Output of a DFT surrogate for possibly hypothetical materials (not calculations).

We ran ML-r²SCAN on the a-HfO2/largely disordered AuRu interface (remark: a learned potential made the glass) and found that its rigid work of separation is 1.1 J m-2.

We ran ML-r²SCAN on crystalline HfNb on amorphous Al2O3 with 4.5 O/nm² between them (remark: a learned potential made the glass) and found that its rigid work of separation is 2.6 J m-2.

When Be3Sb on amorphous ZrO2 is calculated with ML-r²SCAN (remark: a learned potential made the glass), the rigid work of separation is 2.4 J m-2.

When crystalline NiNb on amorphous HfSiO4 with 7 O/nm² between them is calculated with ML-r²SCAN (remark: a learned potential made the glass), the rigid work of separation is 1.8 J m-2.

We ran ML-r²SCAN on the a-Al2O3/Mg3Ca interface (remark: a learned potential made the glass) and found that its rigid work of separation is 1.9 J m-2.

We ran ML-r²SCAN on the a-HfSiO4/BeIn interface (remark: a learned potential made the glass) and found that its rigid work of separation is 0.9 J m-2.

When Ru3Pt on amorphous HfO2 with 7 O/nm² between them is calculated with ML-r²SCAN (remark: a learned potential made the glass), the rigid work of separation is 2.0 J m-2.

When NbTa on amorphous Al2O3 is calculated with ML-r²SCAN (remark: a learned potential made the glass), the rigid work of separation is 3.0 J m-2.